# Surrogate-model predictions for known or invented materials

With ML-HSE06 + spin-orbit coupling, we obtain for the junction between InP and InAs1−xPx (x = 0.9375), coherently strained to (110)-oriented Al0.0625Ga0.9375As (remark: this method failed a lab check) an Ev(InP) - Ev(InAs0.0625P0.9375) of -0.1 eV.
Calculations on the junction between Ge and Al0.3125Ga0.6875As0.9375Sb0.0625, coherently strained to (001)-oriented Ge with ML-HSE06 + spin-orbit coupling (remark: this method failed a lab check) yield an Ev(Ge) - Ev(Al0.3125Ga0.6875As0.9375Sb0.0625) of 0.6 eV.
With ML-HSE06 + spin-orbit coupling, we obtain for Al0.125Ga0.875N/In0.125Al0.375Ga0.5N on Al0.5Ga0.5N(0001) (remark: this method failed a lab check) an Ev(Al0.125Ga0.875N) - Ev(In0.125Al0.375Ga0.5N) of 0.0 eV.
With ML-HSE06 + spin-orbit coupling, we obtain for Al0.25Ga0.75Sb/GaAs0.125Sb0.875 on GaSb(001) (remark: this method failed a lab check) an Ev(Al0.25Ga0.75Sb) - Ev(GaAs0.125Sb0.875) of -0.1 eV.
Calculations on In0.25Ga0.75As0.625Sb0.375/GaAs0.3125Sb0.6875 on InAs0.6875Sb0.3125(001) with ML-HSE06 + spin-orbit coupling (remark: this method failed a lab check) yield an Ev(In0.25Ga0.75As0.625Sb0.375) - Ev(GaAs0.3125Sb0.6875) of -0.1 eV.
Calculations on the junction between InAs and CdS1−xTex (x = 0.0625), coherently strained to (001)-oriented InAs with ML-HSE06 + spin-orbit coupling (remark: this method failed a lab check) yield an Ev(InAs) - Ev(CdS0.9375Te0.0625) of 0.9 eV.
With ML-HSE06 + spin-orbit coupling, we obtain for the junction between Al0.9375Ga0.0625As0.375P0.625 and Al0.8125Ga0.1875As0.125P0.875, coherently strained to (001)-oriented AlAs (remark: this method failed a lab check) an Ev(Al0.9375Ga0.0625As0.375P0.625) - Ev(Al0.8125Ga0.1875As0.125P0.875) of 0.0 eV.
With ML-HSE06 + spin-orbit coupling, we obtain for the junction between Si1−xGex (x = 0.75) and Al0.625Ga0.375As0.4375P0.5625, coherently strained to (001)-oriented Si0.75Ge0.25 (remark: this method failed a lab check) an Ev(Si0.25Ge0.75) - Ev(Al0.625Ga0.375As0.4375P0.5625) of 1.0 eV.
With ML-HSE06 + spin-orbit coupling, we obtain for the junction between MgS1−xTex (x = 0.6875) and AlxGa1−xSb (x = 0.5625), coherently strained to (001)-oriented InP (remark: this method failed a lab check) an Ev(MgS0.3125Te0.6875) - Ev(Al0.5625Ga0.4375Sb) of -1.5 eV.
Calculations on the junction between InxGa1−xAs (x = 0.25) and ZnxCd1−xSe (x = 0.75), coherently strained to (001)-oriented InP with ML-HSE06 + spin-orbit coupling (remark: this method failed a lab check) yield an Ev(In0.25Ga0.75As) - Ev(Zn0.75Cd0.25Se) of 0.9 eV.
With ML-HSE06 + spin-orbit coupling, we obtain for the junction between InxGa1−xAs (x = 0.0625) and AlAs1−xSbx (x = 0.4375), coherently strained to (110)-oriented Ge (remark: this method failed a lab check) an Ev(In0.0625Ga0.9375As) - Ev(AlAs0.5625Sb0.4375) of -0.2 eV.
Calculations on GaP/Al0.0625Ga0.9375As0.25P0.75 on InP(001) with ML-HSE06 + spin-orbit coupling (remark: this method failed a lab check) yield an Ev(GaP) - Ev(Al0.0625Ga0.9375As0.25P0.75) of 0.0 eV.